ML-r2SCAN meta-GGA gives the point defect V_{Rh}⁰ in RhNb (Cmmm) (Rh-rich) a ΔE_f of 3.1 eV.

ML-r2SCAN meta-GGA gives InRhCe (Pnma) an estimated energy gap of 0.0 eV.

ML-r2SCAN meta-GGA gives AuCa₂Cs₃O₆ (P2/m) a formation energy of -1.7 eV atom⁻¹.

an ML model of a dielectric-dependent hybrid+SOC predicts that the β-Al₀.₂₅Ga₁.₇₅O₃/β-Al₁.₂₅In₀.₂₅Ga₀.₅O₃ interface grown on β-Al₀.₇₅In₀.₅Ga₀.₇₅O₃(010) (remark: this method failed a lab check) has an electron barrier from β-Al₀.₂₅Ga₁.₇₅O₃ into β-Al₁.₂₅In₀.₂₅Ga₀.₅O₃ of 0.5 eV.

ML-r2SCAN+rVV10 predicts that Fd-3m LaRh2(110) on Cmcm ZrSi2(010) (remark: this method failed a lab check) has an interfacial work of separation of 4.2 J m⁻².

an ML model of a learned potential gives amorphous Si72Y21La7 oxynitride with 28% N a mass per unit volume of 3.5 g/cm^3.

ML-HSE06 hybrid DFT predicts that the point defect Sb_{Ge} in Sn₂Ge₃O₈ (C2/m) (remark: further charges may be stable) has a transition level ε(+/0) measured from the VBM of 1.9 eV.

an ML model of the study of adsorption in HSE06 (starting from r2SCAN's structures) predicts that the Al₃IrNi₂Ti₃ (10-11) surface (P-62m) has a ΔE_Cl* (HSE06) of -2.3 eV.

ML-r2SCAN with HSE06 band edges predicts that the point defect Tm_{Ca} in CaGe₂O₅ (P-1) (remark: further charges may be stable; 4f levels left out) has a transition level ε(+/0) measured from the VBM of 4.5 eV.

ML-r2SCAN meta-GGA gives the (102) surface of Sc2GaO4 (P42/ncm) an E_vac − E_VBM of 4.8 eV.

ML-r2SCAN+rVV10 predicts that amorphous Nb-Si-Hf-O-N (cation ratio Nb:Si:Hf = 56:35:9, N/(N+O) = 0.49) (remark: a learned potential made the glass) has a formation energy relative to the pure elements of -2.0 eV atom⁻¹.

ML-r2SCAN meta-GGA predicts that the point defect V_{Y}⁰ in CdPdY (P-62m) (Y-rich) has a ΔE_f of 3.1 eV.

ML-r2SCAN+U+rVV10 predicts that the FeF₅ (100) surface (I4₁md) (from the bulk band edges) has an E_vac − E_VBM of 10.5 eV.

ML-r2SCAN+rVV10 gives a CaCd₂P₂ (10-11)/BP (110) junction (remark: this method failed a lab check) an interfacial work of separation of 0.7 J m⁻².

an ML model of the study of adsorption in HSE06+D4 (starting from r2SCAN's structures) predicts that the (121) surface of SrRhCd (Pnma) has an OH adsorption energy (HSE06+D4) of -1.2 eV.

ML-r2SCAN meta-GGA gives La₃B₄Pd₄ (C2/m) an estimated energy gap of 0.0 eV.

ML-r2SCAN+U gives MnCa₂TeO₆ (Pm) a formation energy of -2.4 eV atom⁻¹.

ML-r2SCAN+rVV10 with HSE06 band edges predicts that the point defect Ni_{Mg} in ordered Mg₀.₇₅Cd₀.₂₅Te (P-4m2) (in the growth that favours it most) (remark: further charges may be stable) has a formation energy ΔE_f with the Fermi level at the center of the bandgap of 0.9 eV.

ML-r2SCAN with HSE06 band edges predicts that the point defect Mg_{Li} in Bi₂CaLi₄ (P-6c2) (in the growth that favours it most) (remark: further charges may be stable) has a formation energy ΔE_f with the Fermi level at the center of the bandgap of 0.4 eV.

ML-r2SCAN meta-GGA gives a neutral Ir vacancy in Ir2Pt5Ge (Pbam) (Ir-rich) a ΔE_f of 0.1 eV.

ML-PBEsol+U gives FeCrTiMg₂O₇ (R3) (remark: without LO-TO splitting) a top zone-centre optical mode of 691 cm⁻¹.

ML-r2SCAN meta-GGA predicts that HgMg₂GeO₅ (R-3m) (temperature: 300) has a lattice contribution to the thermal conductivity at 300 K (directional average, single isotope per element, r2SCAN + BTE) of 9 W/mK.

ML-r2SCAN+rVV10 gives 1L-WSSe (S side down) on a ZrSiS electrode a W_ad (unrelaxed) of 0.3 J m⁻².

ML-r2SCAN meta-GGA predicts that Sb₃Ta on top of amorphous ZrO₂, with 4.5 interfacial O atoms per nm² (remark: a learned potential made the glass; this method failed a lab check) has an effective work function (EWF) of 4.6 eV.

ML-RPBE predicts that the SeGe₂ (102) surface (Pnma) has an E_ad of O using RPBE of 0.6 eV.

ML-r2SCAN+rVV10 predicts that Mg₇Na₂Ge₂P₈ (P-4m2) has a shear modulus G of 27 GPa.

ML-r2SCAN with HSE06's shift gives amorphous PbWBOx (Pb:W:B = 49:35:16) (remark: a learned potential made the glass; this method failed a lab check) an estimated Tauc gap of 3.9 eV.

ML-r2SCAN meta-GGA gives Ga₂Ba₃Ge₄ (Cmcm) a bulk modulus B of 45 GPa.

ML-r2SCAN meta-GGA predicts that ScRh2Al5 (I4/mmm) has a bulk modulus B of 132 GPa.

ML-HSE06+D3 predicts that SrSbTeSF (C2/m) (remark: without LO-TO splitting) has a top zone-centre optical mode of 345 cm⁻¹.

ML-r2SCAN+rVV10 predicts that Si-terminated W5Si3-structured Mo₅Si₃ (110) with a CuPd (110) overlayer (remark: this method failed a lab check) has an interfacial work of separation of 3.5 J m⁻².

ML-r2SCAN+rVV10 gives bilayer CoNiS₄ (remark: this method failed a lab check) a work of adhesion of 0.79 J m⁻².